Surrogate-model predictions

Compound, Space group, System, Theory, Result
wurtzite GaN, P63mc, O on N's site next to Se on N's site, ML-HSE06, "pairing energy (neutral defects, energy cost of separating the pair) -0.29 eV"
Si-I, -, C interstitial next to a Fe interstitial, ML-HSE06, "pairing energy (C_i′ + Fe_i× -> (C_i-Fe_i)′, energy cost of separating the pair) 1.47 eV"
Ge-I, -, C interstitial next to a Li interstitial, estimated HSE06, "pairing energy (C_i′ + Li_i• + e⁻ -> (C_i-Li_i)′, energy cost of separating the pair) 0.96 eV"
tungstenite (WS2), "P6_3/mmc, no. 194", substitutional Sc impurity at the W site next to a N interstitial, ML-predicted HSE06, "pairing energy (Sc_W′ + N_i• -> (Sc_W-N_i)×, energy cost of separating the pair) 1.24 eV"
monoclinic ZrO2, -, substitutional Nb impurity at the Zr site next to a C interstitial, ML-predicted HSE06, "pairing energy (Nb_Zr• + C_i× -> (Nb_Zr-C_i)•, energy cost of separating the pair) 0.62 eV"
2H-WSe2, -, substitutional P impurity at the Se site next to a substitutional S impurity at the Se site, ML-predicted HSE06, "pairing energy (P_Se′ + S_Se× -> (P_Se-S_Se)′, energy cost of separating the pair) 0.01 eV"
wurtzite AlN, -, substitutional Li impurity at the Al site next to a substitutional Mn impurity at the Al site, estimated HSE06, "pairing energy (Li_Al′′ + Mn_Al′ -> (Li_Al-Mn_Al)′′′, energy cost of separating the pair) -1.06 eV"
hexagonal La2O3, -, O on the La site next to a substitutional Zn impurity at the La site, surrogate HSE06, "pairing energy (neutral defects, energy cost of separating the pair) 2.59 eV"
c-BAs, -, substitutional F impurity at the As site next to a substitutional Se impurity at the As site, surrogate HSE06, "pairing energy (neutral defects, energy cost of separating the pair) 1.52 eV"
beta-SiC, -, substitutional Ga impurity at the C site next to a substitutional Mg impurity at the C site, estimated HSE06, "pairing energy (Ga_C′ + Mg_C× -> (Ga_C-Mg_C)′, energy cost of separating the pair) 1.03 eV"
α-quartz SiO2, "P3_221, no. 154", substitutional As impurity at the Si site next to a N interstitial, ML-HSE06, "pairing energy (EF at the CBM, energy cost of separating the pair) -0.42 eV"
rhombohedral AlLaO3, "R-3c, no. 167", substitutional P impurity at the Al site next to a Li interstitial, estimated HSE06, "pairing energy (P_Al′ + Li_i• + e⁻ -> (P_Al-Li_i)′, energy cost of separating the pair) 0.64 eV"
β-Ga2O3, -, substitutional Zr impurity at the Ga site next to a substitutional Zr impurity at the Ga site, estimated HSE06, "pairing energy (neutral defects, energy cost of separating the pair) -0.31 eV"
bixbyite In2O3, Ia-3, Be on In's site next to W on In's site, ML-predicted HSE06, "pairing energy (Be_In′ + W_In••• -> (Be_In-W_In)••, energy cost of separating the pair) 1.45 eV"
diamond (C), -, substitutional N atom next to a F interstitial, surrogate HSE06, "pairing energy (N_C• + F_i′ -> (N_C-F_i)×, energy cost of separating the pair) 2.24 eV"
monoclinic HfO2, P21/c, C on O's site next to Mo on Hf's site, ML-HSE06, "pairing energy (C_O••• + Mo_Hf• -> (C_O-Mo_Hf)••••, energy cost of separating the pair) 0.28 eV"
c-BN, -, substitutional Ba impurity at the B site next to a substitutional O impurity at the N site, ML-predicted HSE06, "pairing energy (Ba_B• + O_N• -> (Ba_B-O_N)••, energy cost of separating the pair) 1.01 eV"
rutile TiO2, -, substitutional Al impurity at the Ti site next to a substitutional W impurity at the Ti site, estimated HSE06, "pairing energy (Al_Ti′ + W_Ti• -> (Al_Ti-W_Ti)×, energy cost of separating the pair) 0.13 eV"
alpha-Al2O3, "R-3c, no. 167", substitutional Br impurity at the O site next to a substitutional Si impurity at the O site, estimated HSE06, "pairing energy (neutral defects, energy cost of separating the pair) 4.75 eV"
hafnium zirconium oxide HfZrO4, "Pc, no. 7", "substitutional Al impurity at the Zr site next to a Zr-site vacancy, chemically ordered alloy", estimated HSE06, "pairing energy (Fermi level at the host's own trapped hole's level, energy cost of separating the pair) 0.96 eV"
tetragonal TiSrO3, "I4/mcm, no. 140", substitutional Zr impurity at the Ti site next to a H interstitial, ML-HSE06, "pairing energy (neutral defects, energy cost of separating the pair) -0.17 eV"
zinc-blende ZnS, "F-43m, no. 216", substitutional W impurity at the Zn site next to a S-site vacancy, ML-estimated HSE06, "pairing energy (EF at the CBM, energy cost of separating the pair) 1.32 eV"
HfSiO4, I41/amd, Mg on Si's site next to Sc on Hf's site, surrogate HSE06, "pairing energy (Mg_Si• + Sc_Hf′ -> (Mg_Si-Sc_Hf)×, energy cost of separating the pair) 0.82 eV"
ZrSiO4, I41/amd, B on Zr's site next to P on Si's site, surrogate HSE06, "pairing energy (B_Zr• + P_Si• -> (B_Zr-P_Si)••, energy cost of separating the pair) 0.14 eV"
CuAu-I ordered InGaAs2, P-4m2, "Ca on Ga's site next to Si on In's site, an ordered alloy", ML-predicted HSE06, "pairing energy (neutral defects, energy cost of separating the pair) 1.11 eV"
zinc-blende GaAs, -, substitutional Sb impurity at the Ga site next to an As-site vacancy, ML-estimated HSE06, "pairing energy (Sb_Ga•• + V_As′ -> (Sb_Ga-V_As)•, energy cost of separating the pair) 1.49 eV"
2H-MoS2, -, substitutional Ga impurity at the S site next to a substitutional Na impurity at the Mo site, ML-HSE06, "pairing energy (Ga_S× + Na_Mo′ -> (Ga_S-Na_Mo)′, energy cost of separating the pair) 1.59 eV"
indium gallium zinc oxide InGaZnO4, "P2/m, no. 10", "substitutional Y impurity at the Ga site next to the O self-interstitial, chemically ordered alloy", ML-estimated HSE06, "pairing energy (neutral defects, energy cost of separating the pair) 0.29 eV"
wurtzite ZnO, P63mc, Na on Zn's site next to interstitial Co, ML-predicted HSE06, "pairing energy (neutral defects, energy cost of separating the pair) 3.3 eV"
beta-Si3N4, -, substitutional Hf impurity at the Si site next to a C interstitial, ML-estimated HSE06, "pairing energy (Hf_Si× + C_i′ -> (Hf_Si-C_i)′, energy cost of separating the pair) 1.12 eV"
zinc-blende AlAs, -, substitutional P impurity at the Al site next to an O interstitial, estimated HSE06, "pairing energy (P_Al× + O_i× -> (P_Al-O_i)×, energy cost of separating the pair) 0.53 eV"
B1 MgO, -, substitutional C impurity at the Mg site next to a Cu interstitial, ML-estimated HSE06, "pairing energy (C_Mg′ + Cu_i• -> (C_Mg-Cu_i)×, energy cost of separating the pair) 2.86 eV"